To the reader: each result here is what a machine-learned model estimates the named functional would give, not a calculation or measurement. Some random noise has been added.

We report the ML-r2SCAN+rVV10 impurity-modified work of separation for SnO2(101) (rutile structure) covered first with N at a dose of 3.7e14 cm^-2 and then with Re(0001) (remark: this method failed a lab check: a work of adhesion's change between two substrates) as 1.8 J/m².
The ML-r2SCAN+rVV10 result for the relaxed film-substrate work of separation of Mo(110)/ZrO2(101) (tetragonal zirconia structure) with 0.50 ML of F between film and substrate (remark: this method failed a lab check: a work of adhesion's change between two substrates) is about 1.7 J/m2.
The ML-r2SCAN number for the relaxed separation work of Cu(001) in contact with rock salt-type TaN(001) across an interface containing 2.1 atoms of Mn per square nanometre (remark: not checked against measurements) is about 2.77 J/m2.
Question: For the Co(0001)/SrO-ended SrTiO3(001) (cubic perovskite structure) stack with an amount of B equivalent to 0.33 ML between the layers (remark: this method failed a lab check: a work of adhesion's change between two substrates), what is the relaxed work of separation (impurity left on the energetically preferred surface) in ML-r2SCAN+rVV10? Answer: 2.80 J/m².
With the ML-r2SCAN+rVV10 functional, the work of separation for the Os(0001)/ZrO2-ended cubic perovskite-type BaZrO3(001) boundary decorated with 9.5 N atoms per square nanometre (remark: this method failed a lab check: a work of adhesion's change between two substrates) works out to 0.90 J/m².
